# Surrogate-model predictions for possibly hypothetical materials (not calculations)

compound & space group & system & method & result \\
\hline
HfDy2Mo & F-43m & - & ML-r²SCAN & formation enthalpy 0.2 eV per atom \\
CaY2O4 & Pnma & Ca migration by the vacancy mechanism, charge: 2, path: the easiest & ML-r²SCAN on a learned potential's paths & migration barrier 0.8 eV \\
TaS$_{5}$ & P2$_{1}$/m & - & ML-r²SCAN+rVV10 & shear modulus G 17 GPa \\
TiCdP$_{2}$ & I$\bar{4}$2d & (102) surface plane & ML-r²SCAN+rVV10 & IP 5.3 eV \\